Machine-learning estimates, not calculations

crystal  symmetry  case  method  remark  result
zircon, ZrSiO4  -  complex of a Zn atom occupying a Zr site and an extra, interstitial H atom  ML-predicted HSE06  -  E_B (neutral) 6.01 eV
diamond-cubic Ge  -  P on Ge's site next to S on Ge's site  ML-predicted HSE06  -  equilibrium binding energy at the valence band's top 0.17 eV
A-type La2O3  -  Sn at a site normally held by La adjacent to one F atom in an interstitial position  ML-predicted HSE06  shallow levels aren't counted  -2/-4 thermodynamic level (from VBM) 4.99 eV
wurtzite BeO  -  P(O) diffusing via V(O) [-1]  ML-predicted r2SCAN  -  migration energy 5.1 eV
4H-SiC  -  nearest-neighbour configuration of the Be-on-Si substitution and one Li atom in an interstitial position  surrogate HSE06  -  binding energy with pair and constituents neutral 4.25 eV
zinc-blende InP  -  Hf on In's site next to I on P's site  estimated HSE06  -  binding energy for Hf_In(+1) + I_P(+2) → Hf_In–I_P(+3) -0.7 eV
ZnSe  -  S_Se bound to a nearest-neighbour Se vacancy [+2], zinc-blende  estimated HSE06  -  diffusion barrier 1.54 eV
monoclinic HfO2  -  C substituting for Hf and an extra F atom between lattice sites side by side  ML-HSE06  -  binding energy evaluated at the host's own trapped hole's level 0.57 eV
diamond cubic Si  Fd-3m  Sb-on-Si substitution immediately neighbouring the Cu interstitial  ML-predicted HSE06  -  binding energy (attraction positive) for Sb_Si(+1) + Cu_i(0) + e⁻ → Sb_Si–Cu_i(0) 0.25 eV
α-quartz SiO2  -  extra Cr atom between lattice sites as a nearest neighbour of Ba occupying one Si site  surrogate HSE06  shallow levels aren't counted  transition level for 0/-1 relative to the VBM 3.68 eV
monoclinic ZrO2  -  lanthanum at a zirconium site paired with a Lu_Zr substitution  surrogate HSE06  -  binding energy (attraction positive) for La_Zr(-1) + Lu_Zr(-1) → La_Zr–Lu_Zr(-2) -0.11 eV
h-BN  P63/mmc  O_i defect adjacent to interstitial Cr  ML-estimated HSE06  -  binding energy with pair and constituents neutral 3.9 eV
LaAlO3  R-3c  As migration by the interstitial mechanism, rhombohedral, charge +3  estimated HSE06  -  migration barrier 1.83 eV
MgO  Fm-3m  Li at an interstitial site in the first coordination shell of Sc occupying one Mg site  ML-predicted HSE06  -  binding energy (positive if they attract) (Sc_Mg(0) + Li_i(+1) → Sc_Mg–Li_i(+1)) 0.13 eV
HfZrO4  Pc  Si_O-Sr_Hf complex, an ordered alloy  ML-predicted HSE06  -  binding energy associated with Si_O(-1) + Sr_Hf(-2) → Si_O–Sr_Hf(-3) -0.04 eV
C  -  Ti(i)(+4), diamond-cubic  ML-HSE06  -  activation energy for migration 2.22 eV
monoclinic Ga2O3  -  Li at a Ga site next to W on the Ga site  ML-HSE06  -  binding energy of the neutral pair 4.88 eV
rutile TiO2  -  N_O-Zn_Ti pair  ML-predicted HSE06  -  binding energy (positive if they attract) (N_O(-1) + Zn_Ti(-2) → N_O–Zn_Ti(-3)) -0.21 eV
cubic Y2O3  Ia-3  Li on the Y sublattice in the first coordination shell of O at a site normally held by Y  ML-HSE06  shallow levels aren't counted  -3/-4 ionization level above the VBM 4.54 eV
bcc Ta  -  F interstitial  surrogate r2SCAN  -  migration barrier 0.79 eV
bulk 2H-WSe2  -  Br(i)^+1  estimated r2SCAN  -  long-range migration barrier 0.98 eV
alpha-Al2O3  R-3c  Hf_Al substitutional defect paired with substitutional In on the Al site at nearest-neighbour distance  ML-predicted HSE06  shallow levels aren't counted  E(+1/-1) − E_VBM 6.41 eV
zinc-blende BAs  -  Hf at a site normally held by B and the As vacancy on neighbouring sites  ML-HSE06  -  binding energy at E_F = mid-gap 2.24 eV
wurtzite GaN  -  nearest-neighbor pair of Hf on the Ga site and a Ca atom occupying a Ga site  ML-HSE06  -  neutral-state association energy 3.28 eV
beta-Si3N4  -  first-neighbour pair formed by substitutional Nb on the Si site and a vacant Si site  ML-predicted HSE06  shallow levels aren't counted  +1/0 level, VBM-referenced 0.29 eV
SiGe, ordered as zinc blende (the real alloy is random)  -  substitutional C on the Si site and an extra Cr atom between lattice sites side by side  ML-predicted HSE06  shallow levels aren't counted  +1/0 level below the conduction band minimum 0.41 eV
orthorhombic Si2N2O  -  Ca_Si substitutional defect as a nearest neighbour of interstitial Ni  ML-predicted HSE06  -  energy lowering upon pairing, Ca_Si(-2) + Ni_i(0) → Ca_Si–Ni_i(-2) 0.59 eV
α-SnO  P4/nmm  manganese atom at an interstitial site beside a silicon atom occupying a tin site  estimated HSE06  shallow levels aren't counted  +3/+2 charge-state transition energy above the VBM 0.19 eV
Cu2O  Pn-3m  I_i with charge -1, cuprite  surrogate r2SCAN  -  migration barrier 0.35 eV
AlN  P63mc  interstitial Cr atom in the +2 charge state, wurtzite  ML-predicted r2SCAN  -  migration barrier 2.39 eV
molybdenite (MoS2)  P63/mmc  substitutional Si on the S site and one F atom in place of a host S atom on neighbouring sites  ML-HSE06  shallow levels aren't counted  (0/-1) level measured from the valence band maximum 0.61 eV
zinc-blende ZnS  -  complex of an Y_Zn substitution and a S vacancy  surrogate HSE06  -  binding energy (positive if they attract) (Y_Zn(+1) + v_S(-1) → Y_Zn–v_S(0)) 1.54 eV